Rough figures, taken from calculations and perturbed at random

- HfO2 (Pca21), oxygen vacancy paired with the oxygen vacancy: approximate HSE06 charge-neutral pair binding energy -0.17 eV